Surrogate-model predictions for real and hypothetical materials (not simulated directly):

[ML-r2SCAN] MnCoRhSn [F-43m], (331) surface: surface energy γ = 1.83 J m-2
[ML-r2SCAN+rVV10] CeBa2O4(110) slab [#55]: surface energy γ = 0.89 J m-2
[ML-r2SCAN] ZnTbSi(121) slab [#62]: surface energy γ = 1.31 J m-2
[ML-r2SCAN+rVV10] Al23O7 [P3m1], (11-20) surface: surface energy γ = 1.11 J m-2
[ML-r2SCAN] Mg4Hg3Al [P4/mmm], (102) surface: surface energy γ = 0.65 J m-2
[ML-r2SCAN+rVV10] Ge2InCl5(211) slab [#140]: surface energy γ = 0.18 J m-2
[ML-r2SCAN+rVV10] Pb2YI5 [P-31m], (10-11) surface: surface energy γ = 0.19 J m-2
[ML-r2SCAN+rVV10] GaCsSe2(110) slab [#119]: surface energy γ = 0.31 J m-2
[ML-r2SCAN+rVV10] Mg4Hg2Te3Se3 [P4/mbm], (201) surface: surface energy γ = 0.44 J m-2
[ML-r2SCAN+rVV10] AcPtSb2 [P4/nmm], (113) surface: surface energy γ = 0.90 J m-2
[ML-r2SCAN+rVV10] Pb2RaTeSe2(01-12) slab [#164]: surface energy γ = 0.37 J m-2
[ML-r2SCAN] InPt2Pd4(20-1) slab [#12]: surface energy γ = 1.52 J m-2